Machine-learning estimates, not calculations

c-Si, Pd substituting for Si with Ge substituting for Si as its nearest neighbour by ML-estimated HSE06 (remark: shallow levels aren't counted) => transition level above valence band (+1/0) 0.32 eV
monoclinic ZrO2 (P21/c), single C atom replacing O next to K at a site normally held by Zr by surrogate HSE06 (remark: shallow levels aren't counted) => ε(+5/+4) − E_V 1.24 eV